A machine-learned model estimated all of the following values to approximate the stated functional; they are not calculations or measurements. Some random noise has been added.

With ML-predicted r2SCAN, the interfacial dopant segregation energy for the Te-on-Si substitution sitting between the HfRu (relaxed from COD 1538250) film and the Si(001) surface (remark: an idealized interface) is -1.19 eV.
For reference, the ML-predicted r2SCAN segregation energy per atom (most stable interface position minus a position inside the semiconductor) for an extra Ag atom between lattice sites in the interfacial region of CoSi2 (fluorite type)/Ge(110) (remark: an idealized interface) is about -1.2 eV.
As for Se on a host lattice site at the Cu/Si(111) interface (remark: an idealized interface), the dopant segregation energy with ML-predicted r2SCAN comes out at about -1.38 eV.
Based on ML-predicted r2SCAN, the best-site segregation energy for Hf2Si on SiGe(001) with Be on the Si sublattice at the interface (remark: an idealized interface) is estimated at -1.1 eV.
Entry for interstitial Na at an interface site in the alpha-FeSi2 (tetragonal)/Si(001) stack (remark: an idealized interface): ML-predicted r2SCAN dopant segregation energy (best interface site relative to the semiconductor interior, negative if the interface is preferred) = about -2.3 eV.
In ML-predicted r2SCAN, the interfacial segregation energy (energy at the preferred interface site, taking the semiconductor interior as zero) associated with the WSi2/SiGe(001) interface with one In atom in place of a host Si atom (remark: an idealized interface) is -0.9 eV.
Checked the ML-predicted r2SCAN segregation energy (energy change on moving the dopant from inside the semiconductor to its most stable interface site) for an extra Pt atom between lattice sites at the Si(001) face beneath a layer of amorphous Ta0.9Nb0.1O2.5 (remark: an idealized interface; a learned potential made the glass) and got -0.3 eV.
For the segregation energy per dopant atom for the In-on-Si substitution located at the Si(111)/Rh2Si (Co2Si type) boundary (remark: an idealized interface), the ML-predicted r2SCAN value is about -1.41 eV.
ML-predicted r2SCAN solute segregation energy (energy with the dopant at its preferred interface site less that with it in the semiconductor) for an extra Pd atom between lattice sites at the buried interface of Mo3Ga-covered Si(001) (remark: an idealized interface): -1.7 eV.
The bulk-to-interface segregation energy that ML-predicted r2SCAN assigns to an interface between HfZn2 and Si(001) containing a single Cl interstitial (remark: an idealized interface) is -2.0 eV.
